A fitted model's guesses for possibly hypothetical materials.

ML-DFT-r2SCAN run on Hf3Sc5TlS11 (Pnma) (remark: without LO-TO splitting) finished: top optical phonon = 383 cm-1